Rough figures, taken from calculations and perturbed at random.

When cubic Ag₃PO₄(110) on top of cubic SrF₂(110) is treated with approximate r2SCAN+rVV10 with HSE06 band edges, the ΔE_c (Ag₃PO₄ relative to SrF₂) is -3.79 eV.
We consider layered LiNbO₂(0001) on top of hexagonal Ba₄Ta₂O₉(0001), for which the approximate r2SCAN+rVV10 with HSE06 band edges ΔE_c (LiNbO₂ relative to Ba₄Ta₂O₉) is 0.0 eV.
Approximate r2SCAN+rVV10 with HSE06 band edges puts the ΔE_c (Ba₂ZnBi₂ relative to In₂O₃) for orthorhombic Ba₂ZnBi₂(010) on top of cubic In₂O₃(100) at 1.61 eV.
With the approximate r2SCAN+rVV10 with HSE06 band edges functional, the ΔE_c (Ba₂ZrO₄ relative to Bi₂O₃) for I4/mmm Ba2ZrO4(110) on P21/c Bi2O3(010) works out to about 2.09 eV.
